Rough figures, taken from calculations and perturbed at random

Task: estimate the approximate HSE06 result for a complex of Li replacing a Zn atom and a Si atom occupying a Ga site in crystalline InGaZnO4, with Ga and Zn ordered in rows.
Answer: defect-pair binding energy for Li_Zn(-1) + Si_Ga(+1) → Li_Zn–Si_Ga(0) 1.05 eV

Q: What does approximate HSE06 give for S on O's site next to Y on Hf's site in monoclinic HfO2 (remark: a level of S_O–Y_Hf may be missing)?
A: The pair binding energy at total charge +1 is 1.27 eV.

Q: What does approximate HSE06 give for Ge on Y's site next to a vacancy of Y in bixbyite Y2O3 (remark: Ge_Y–v_Y(-4) may not be converged)?
A: The fixed-charge binding energy (q = -4) is -0.58 eV.

Q: What does approximate HSE06 give for As on the Ge sublattice adjacent to Sn on the Ge sublattice in germanium?
A: The neutral binding energy is 0.02 eV.

Task: estimate the approximate HSE06 result for P on S's site next to P on S's site in bulk 2H-MoS2 (remark: P_S–P_S(-2) has its parts in two layers).
Answer: binding energy when E_F lies at mid-gap -0.17 eV

Q: What does approximate HSE06 give for In on Ga's site next to interstitial O in β-Ga2O3 [C2/m]?
A: The binding energy for In_Ga(0) + O_i(+1) → In_Ga–O_i(+1) is -0.02 eV.

Q: What does approximate HSE06 give for one Hf atom in place of a host Al atom next to an extra H atom between lattice sites in α-Al2O3 [R-3c]?
A: The binding energy (positive if they attract) (Hf_Al(0) + H_i(-1) → Hf_Al–H_i(-1)) is 0.81 eV.

Task: estimate the approximate HSE06 result for cadmium in place of one indium atom beside substitutional cadmium on the indium sublattice in zinc-blende InP.
Answer: pair binding energy for a Fermi level at the conduction band's bottom -0.01 eV